Mo2Pd [P-1] | ML-r2SCAN | ε$_{2}$^inter(5 eV): 12.4
tetragonal AgIn$_{7}$Sr$_{2}$ [#99] | ML-r2SCAN | ε$_{2}$^inter(5 eV): 3.42
hexagonal Al$_{2}$In$_{3}$Li$_{3}$ [#189] | ML-r2SCAN | ε$_{2}$^inter(5 eV): 2.47
PdAu2Cu8 [Imm2] | ML-r2SCAN | ε$_{2}$^inter(5 eV): 5.27
orthorhombic Ca$_{2}$EuNi [#63] | ML-r2SCAN | ε$_{2}$^inter(5 eV): 2.46
Ga4Sn3P3Ru7 [I4mm] | ML-r2SCAN | ε$_{2}$^inter(5 eV): 13.3
YRhAl3 [Pnma] | ML-r2SCAN | ε$_{2}$^inter(5 eV): 8.8
monoclinic Mo$_{3}$Nb$_{4}$O$_{4}$ [#12] | ML-r2SCAN | ε$_{2}$^inter(5 eV): 10.9